Estimates, from a fitted model

Columns: ML-estimated Debye θ [kelvins]; ML-estimated volume per atom [Å³]
ScPSe4 (I-4) | 198, 25.3
Cu2Zn3Eu3Yb2Sb5 | 207, 25.5
GeSb (germanium antimonide) | 218, 26.3
Sn0.93B0.07O2 | 532, 11.66
gold platinum telluride Au0.46Pt0.54Te2 | 188, 25.7
Li-Mg compound Li0.1Mg0.9 | 403, 22.8
Li-Mg compound Li2.75Mg3.25 | 376, 21.6
Sc-Ir-In compound Sc0.92Ir2In1.08 | 304, 16.37
YPd0.05Cu0.95As2 | 267, 18.67
NdPt2B2C | 356, 13.12
cubic Dy3Si4Ir4 (No. 217) | 292, 17.16
ZnNi3P | 331, 11.72
Re2YSiB | 361, 15.38
B4MgRu3 | 564, 10.25
tetragonal aluminum indium sulfide AlInS2 (No. 140) | 277, 22.6
Ta0.6N0.4 | 408, 12.27